Machine-learning estimates, not calculations

- cubic Laves phase PrMg₂(111)/face-centered cubic Pt(111): surrogate r2SCAN+rVV10 work of separation (WoS) 4.33 J/m²
- hexagonal MoP(101̄1)/orthorhombic YSi(010): surrogate r2SCAN+rVV10 work of separation (WoS) 3.08 J/m²
- face-centered cubic Pt(111)/rhombohedral Sr₃P₂O₈(011̄2): surrogate r2SCAN+rVV10 (remark: this method failed a lab check: work of separation) work of separation (WoS) 0.88 J/m²
- tetragonal CuAu(001)/bcc Cr(110): surrogate r2SCAN+rVV10 work of separation (WoS) 3.84 J/m²
- cubic BaSnO₃(110)/monoclinic SrBiO₃(010): surrogate r2SCAN+rVV10 work of separation (WoS) 2.4 J/m²
- cubic PrH₂(111)/monoclinic LuTaO₄(010): surrogate r2SCAN+rVV10 (remark: this method failed a lab check: work of separation) work of separation (WoS) 1.03 J/m²
- fcc Cu(100)/orthorhombic Zr₃AlN(001): surrogate r2SCAN+rVV10 work of separation (WoS) 3.25 J/m²
- P42/mnm MgH2(110) on Fmmm Cs2P3(111): surrogate r2SCAN+rVV10 work of separation (WoS) 0.4 J/m²